Output of a DFT surrogate for real and hypothetical materials (not simulated directly).

Compound & Space group & Method & Result \\
\hline
Ag3Au2In & C2/m & ML-DFT (r2SCAN) & Drude plasma frequency 7.45 eV \\
Cu2Al & No. 62 & ML-DFT (r2SCAN) & Drude plasma frequency 7.59 eV \\
CuPInS4 & No. 74 & ML-DFT (r2SCAN) & Drude plasma frequency 2.03 eV \\
CdHf4GaSb2 & No. 187 & ML-DFT (r2SCAN) & Drude plasma frequency 3.07 eV \\
IrGaZr4 & I41/amd & ML-DFT (r2SCAN) & Drude plasma frequency 2.85 eV \\
Cu6Ag & No. 139 & ML-DFT (r2SCAN) & Drude plasma frequency 8.54 eV \\
Nb4Pd3Pt3Au2 & Cm & ML-DFT (r2SCAN) & Drude plasma frequency 3.17 eV \\
AgZn3 & No. 59 & ML-DFT (r2SCAN) & Drude plasma frequency 8.37 eV \\
AlTe8Pd9 & No. 2 & ML-DFT (r2SCAN) & Drude plasma frequency 2.87 eV \\
Ag5SF4 & No. 87 & ML-DFT (r2SCAN) & Drude plasma frequency 1.93 eV \\
Ca9In3As3C2O3 & No. 164 & ML-r2SCAN, from the Fermi surface & mean plasma energy ħω_p 1.88 eV \\
Tm5Mg4Al2Cu7 & No. 83 & ML-r2SCAN, from the Fermi surface & mean plasma energy ħω_p 3.49 eV \\
FeCoB4 & No. 26 & ML-DFT (r2SCAN) & Drude plasma frequency 2.20 eV \\
AuIn2Se4 & No. 111 & ML-r2SCAN+rVV10 & Drude plasma frequency 2.46 eV \\
ZrNiAu2 & No. 59 & ML-DFT (r2SCAN) & Drude plasma frequency 4.05 eV \\
Rh5Sn2Ge & No. 55 & ML-DFT (r2SCAN) & Drude plasma frequency 2.35 eV \\
Nb4SiSb4 & No. 87 & ML-DFT (r2SCAN) & Drude plasma frequency 2.59 eV \\
Ta4BAs & No. 97 & ML-r2SCAN+rVV10 & Drude plasma frequency 3.48 eV \\
ordered Zn0.5Mg0.5 & No. 57 & ML-DFT (r2SCAN) & Drude plasma frequency 6.00 eV \\
Mg5Ga12Al2 & No. 12 & ML-DFT (r2SCAN) & Drude plasma frequency 5.33 eV \\
Hf3TiNb16Zn & No. 227 & ML-DFT (r2SCAN) & Drude plasma frequency 4.21 eV \\
Li16PH24Rh7 & No. 191 & ML-DFT (r2SCAN) & Drude plasma frequency 3.18 eV \\
Sc6NbIn5 & No. 65 & ML-DFT (r2SCAN) & Drude plasma frequency 2.25 eV \\
ScHf4N5 & No. 87 & an ML model of the bands' velocities (r2SCAN, with PBEsol's spin-orbit correction) & ħω_p (r²SCAN) 7.55 eV \\
N4CuZn8 & No. 25 & ML-DFT (r2SCAN) & Drude plasma frequency 3.34 eV \\
Cs5Sc12Zn10Ru2Au6 & No. 2 & ML-DFT (r2SCAN) & Drude plasma frequency 1.95 eV \\
La6Zn2NiPd3 & R-3m & ML-DFT (r2SCAN) & Drude plasma frequency 3.23 eV \\
CrPd6Au5 & No. 10 & ML-DFT (r2SCAN) & Drude plasma frequency 4.14 eV \\
Rh2IrPd6 & No. 164 & ML-DFT (r2SCAN) & Drude plasma frequency 5.67 eV \\
Ta6V7 & No. 166 & ML-DFT (r2SCAN) & Drude plasma frequency 2.60 eV \\
Mg3Pd2 & No. 148 & ML-DFT (r2SCAN) & Drude plasma frequency 5.42 eV \\
CaAu4Zn2 & No. 139 & ML-r2SCAN, from the Fermi surface & mean plasma energy ħω_p 5.75 eV \\